glassy Si31Al3.6Sr1.8O52.1N11.4 was studied in ML-r2SCAN+rVV10 (remark: a learned potential made the glass), where its mass density equals 2.58 g cm⁻³.

Within ML-r2SCAN+rVV10, RbSnH (P21/m) is found to have a formation energy of -0.26 eV/atom.